Surrogate-model predictions

P63/mcm Hf5Si3(10-10) on Pm-3m TlCl(110)
functional: ML-predicted r2SCAN+rVV10
remark: this method failed a lab check: work of separation
W_sep: 1.65 J/m2